Estimated by a model fitted to DFT

Nb₃Ge (111) on RbLaS₂ (0001)
functional: ML-r2SCAN+rVV10
remark: this method failed a lab check: work of separation
work of interfacial separation: 0.29 J/m2

c-BN (110) on Sb₂S₃ (100)
functional: ML-r2SCAN+rVV10
work of interfacial separation: 0.45 J/m2

Fm-3m Cs2SnCl6(110) on Immm RbO(001)
functional: ML-r2SCAN+rVV10
work of interfacial separation: 0.22 J/m2

NiB (111) on NbRh₃ (100)
functional: ML-r2SCAN+rVV10
work of interfacial separation: 4.5 J/m2

AgGaS₂ (101) on ScF₃ (110)
functional: ML-r2SCAN+rVV10
work of interfacial separation: 0.71 J/m2

SiS₂ (010) on AlInP₂ (112) [zincblende (110)]
functional: ML-r2SCAN+rVV10
work of interfacial separation: 0.24 J/m2

Zr₂Si (001) on Ca₄P₂O (001)
functional: ML-r2SCAN+rVV10
remark: this method failed a lab check: work of separation
work of interfacial separation: 1.55 J/m2

Ru₅Si₃ (010) on GaSe (0001) (P6₃/mmc)
functional: ML-r2SCAN+rVV10
remark: this method failed a lab check: work of separation
work of interfacial separation: 0.76 J/m2

Fm-3m DyH2(111) on Cmc21 K2S3(110)
functional: ML-r2SCAN+rVV10
remark: this method failed a lab check: work of separation
work of interfacial separation: 0.95 J/m2

Ag (111) on top of antifluorite-type Na₂O (111)
functional: ML-r2SCAN+rVV10
remark: this method failed a lab check: a work of adhesion's change between two substrates
work of separation (WoS): 0.55 J/m2

MgWO₄ (010) on AgCd₂GaS₄ (100)
functional: ML-r2SCAN+rVV10
work of interfacial separation: 0.56 J/m2

Hf (0001) on top of Ga₂O₃ (100) (β-gallia type)
functional: ML-r2SCAN+rVV10
remark: this method failed a lab check: a work of adhesion's change between two substrates
work of separation (WoS): 2.16 J/m2

BaAg₂ (112) on NdZn (110)
functional: ML-r2SCAN+rVV10
work of interfacial separation: 1.54 J/m2

V (110) on FeSi (100)
functional: ML-r2SCAN+rVV10
remark: this method failed a lab check: work of separation
work of interfacial separation: 5.44 J/m2

TiSi₂ (111) (Fddd) on CsO (010)
functional: ML-r2SCAN+rVV10
remark: this method failed a lab check: work of separation
work of interfacial separation: 1.1 J/m2

NbB (001) on LaGa₂ (0001)
functional: ML-r2SCAN+rVV10
work of interfacial separation: 3.02 J/m2

Ti₃O (101̄0) on NiSb (101̄0)
functional: ML-r2SCAN+rVV10
work of interfacial separation: 2.8 J/m2

P63/mmc Tc(0001) on C2/c SrAl4O7(100)
functional: ML-r2SCAN+rVV10
remark: this method failed a lab check: work of separation
work of interfacial separation: 1.07 J/m2

P4/mmm PdHg(101) on Fm-3m Ca(111)
functional: ML-r2SCAN+rVV10
work of interfacial separation: 2.11 J/m2

bcc W (110) on Lu (101̄0)
functional: ML-r2SCAN+rVV10
work of interfacial separation: 3.91 J/m2

P63/mmc Tc(0001) on Pm-3m LaPb3(111)
functional: ML-r2SCAN+rVV10
work of interfacial separation: 2.51 J/m2

Pm-3m ZrRu(100) on P4/nmm ThOTe(001)
functional: ML-r2SCAN+rVV10
remark: this method failed a lab check: work of separation
work of interfacial separation: 1.66 J/m2

SrCl₂ (110) on rhombohedral Al₂O₃ (011̄2)
functional: ML-r2SCAN+rVV10
work of interfacial separation: 0.6 J/m2

Fm-3m Au(110) on Fm-3m La(100)
functional: ML-r2SCAN+rVV10
work of interfacial separation: 3.49 J/m2